{"formula": "Sm₂O₂S (011̄1) (P3̄m1)/InGaZnO₄ (112̄0) (R3m) heterojunction", "xc": "ML-r2SCAN+rVV10 with HSE06 band edges", "remark": "4f levels left out", "valence-band offset (Sm₂O₂S minus InGaZnO₄) [eV]": 0.90}
{"formula": "Fd-3m Si(100) on I-42d AgGaTe2(110), fit 2", "xc": "ML-r2SCAN+rVV10 with HSE06 band edges", "valence-band offset (Si minus AgGaTe₂) [eV]": 0.12}